Ba3Mn2TeO9 in P63mc was studied in ML-r²SCAN+U and HSE06, where its static relative permittivity equals 19.1. a-SiO2/IrO_x/a-HfO2 (3.6×10¹⁴ Ir atoms/cm² in the interlayer) was studied in ML-r²SCAN (remark: a learned potential made the glass; this method failed a lab check; the HfO2 is largely crystalline), where its Vth change equals -0.355 V. Within ML-r²SCAN+rVV10 with HSE06 band edges, Si3Ge (112) [diamond structure (110)] on ZnSnP2 (110) is found to have a ΔEv (Si3Ge relative to ZnSnP2) of 0.44 eV. Within ML-r²SCAN, the (101) surface of NaGe4As7 in Fmm2 is found to have a surface energy γ of 0.39 J/m2. Within ML-r²SCAN+rVV10, monolayer antimonene on Ir(100) is found to have an unrelaxed W_sep of 2.55 J/m2. Within ML-HSE06, on the structure from r²SCAN, SiO(O2) in C2/c is found to have an ion-clamped dielectric constant from the HSE06 hybrid functional of 2.17. HfC on a GaAs (110) substrate was studied in ML-r²SCAN, where its specific interfacial energy equals 0.73 J/m2. Zn2HfON2 in Cmc21 was studied in ML-HSE06, where its predicted E_gap equals 3.20 eV. KTlSnS3 in C2/m was studied in ML-r²SCAN+rVV10, where its conduction-band effective mass equals 0.82 m₀. The (100) surface of skutterudite IrAs3 (from the bulk band edges) was studied in ML-r²SCAN, where its VBM depth below vacuum equals 4.68 eV. Within ML-HSE06, WOF2 in Immm is found to have a predicted E_gap of 0.04 eV. Within ML-r²SCAN, quasi-harmonic to first order, CsTaN2 in Fd-3m is found to have a direction-averaged linear expansion coefficient αL(300 K) computed with the r2SCAN functional of 2.2 ppm/K. Within ML-r²SCAN, neutral V_Cd in Cd3Zn7Ga4Se15 in Cm (under cadmium-rich conditions) is found to have a defect formation energy of 0.52 eV. Within ML-r²SCAN, Au3Zr in contact with Al2O3 (remark: a learned potential made the glass) is found to have a rigid work of separation of 1.37 J/m2. Within ML-r²SCAN, crystalline PtC on amorphous HfO2 (remark: a learned potential made the glass) is found to have a rigid work of separation of 1.87 J/m2. Within ML-r²SCAN, BaAg5 in P6/mmm is found to have a predicted E_gap of 0.00 eV. Within ML-r²SCAN, YNiV4 in I4/mmm is found to have an intraband plasma frequency of 2.63 eV. Y4Se3As in Cmmm was studied in ML-HSE06, where its predicted E_gap equals 0.00 eV. The (021) surface of CeInI3 in Cmcm was studied in ML-r²SCAN+rVV10, where its surface energy γ equals 0.19 J/m2. Within ML-r²SCAN, the (010) surface of V3Mo2O12 in Pbcn is found to have a surface energy γ of 0.51 J/m2. Within ML-HSE06 + spin-orbit coupling, In0.5625Al0.4375As/InP on GaAs(110) (remark: this method failed a lab check) is found to have a ΔEv (In0.5625Al0.4375As relative to InP) of 0.25 eV. Al4Sn3O12 in I-43d was studied in ML-r²SCAN, where its average linear thermal expansion coefficient at 300 K equals 1.0 ppm/K. TiIr2Au2Al in P4mm was studied in ML-r²SCAN, where its B0 equals 201 GPa. Within an ML model of a dielectric-dependent hybrid + spin-orbit coupling, a β-Al0.25In0.5Ga1.25O3/β-(AlxGa1−x)2O3 (x = 0.375) heterostructure on β-Al0.25Ga1.75O3(010) (remark: this method failed a lab check) is found to have a ΔEv (β-Al0.25In0.5Ga1.25O3 relative to β-Al0.75Ga1.25O3) of 0.15 eV.